Neural-network predictions for possibly hypothetical materials (not simulated directly):

ML-r2SCAN meta-GGA run on Ba1 Ni2 O7 Ti2 [Imm2, orthorhombic] finished: (e_31,f²/ε)_max = 13.8 GPa
ML-r2SCAN and HSE06 run on Ba1 Br1 F10 Pb1 [P6_3mc, hexagonal] finished: (e_31,f²/ε)_max = 0.3 GPa
ML-r2SCAN meta-GGA run on Li4Be3(PO4)3Br [P-43n] finished: (e_31,f²/ε)_max = 0.3 GPa
ML-r2SCAN meta-GGA run on Hf2Cu2GaSb [I-42d] finished: (e_31,f²/ε)_max = 0.7 GPa